Task: estimate the ML-DFT-HSE06 result for Li_Mg in MgSr3Se4 (Amm2, orthorhombic) (remark: further charges may be stable).
Answer: transition level above valence band (0/-1) 0.4 eV

Task: estimate the ML-r2SCAN with hybrid band edges, after melting in r2SCAN result for the Ge0.7Zr0.3O2/Si heterojunction (remark: this method failed a lab check).
Answer: electron barrier 1.0 eV

Q: What does ML-DFT-r2SCAN give for RbZr4Ga6N8 (P2/m, monoclinic)?
A: The shear modulus is 62 GPa.

Task: estimate the ML-r2SCAN+rVV10 result for In(101) on PdCoO2(01−12) (delafossite structure) (remark: this method failed a lab check).
Answer: work of separation 1.6 J/m²